# Predictions of a model fitted to DFT for possibly hypothetical materials

When Ta6Zn7 intermetallic [R-3m, #166] is calculated with ML-r²SCAN, the compression modulus is 177 GPa.

We ran ML-r²SCAN on Y4GeS2 [I4_1/amd, #141] and found that its compression modulus is 77 GPa.

We ran ML-r²SCAN on Ba3Ca4Mg4 intermetallic [Immm, #71] and found that its compression modulus is 17 GPa.

We ran ML-r²SCAN on the barium yttrium nickel selenide BaY2NiSe5 [Immm, #71] and found that its compression modulus is 57 GPa.

When Sm2Nb4Sn2Ir6Ru5 [P-62m, #189] is calculated with ML-r²SCAN, the compression modulus is 219 GPa.

When the lead titanium oxide PbTiO2 [P4/mmm, #123] is calculated with ML-r²SCAN, the compression modulus is 117 GPa.

We ran ML-r2SCAN+rVV10 on NbOI3 [P-421m] and found that its compression modulus is 19 GPa.

When YSi4Os3Ru12O6 [P-6m2, #187] is calculated with ML-r²SCAN, the compression modulus is 267 GPa.

When the barium strontium oxide Ba2Sr3O5 [Cmcm, #63] is calculated with ML-r²SCAN, the compression modulus is 81 GPa.

We ran ML-r2SCAN+rVV10 on Li2Be2AsP [P4/nmm] and found that its compression modulus is 63 GPa.

When K9Y2Ni2Ge4 [R-3m] is calculated with ML-r²SCAN, the compression modulus is 12 GPa.

We ran ML-r²SCAN on the cobalt nickel palladium boride CoNi4PdB2 [P-6m2, #187] and found that its compression modulus is 224 GPa.